# Neural-network predictions for known or invented materials

At the ML-r²SCAN with HSE06 band edges level, a Nd-for-Ca substitution in trigonal CaSnIrO$_{6}$ (P-31c) (remark: further charges may be stable; 4f levels left out) shows a transition level ε(+1/0) measured from the VBM of 1.75 eV.